According to ML-r2SCAN on a learned potential's paths, Va(Zn) migration in orthorhombic Sr2PdZn3 (space group No. 25) (path: the easiest) has a diffusion barrier of 0.7 eV.